Crystal	Space group	Method	Result
rhombohedral intermetallic Ti$_{2}$VMo$_{2}$	R$\bar{3}$m	ML-r²SCAN	estimated VBM–CBM gap 0.0 eV
(10$\bar{2}$) monoclinic Ta$_{24}$N$_{47}$F surface	C2	ML-r²SCAN	specific surface energy 1.3 J m⁻²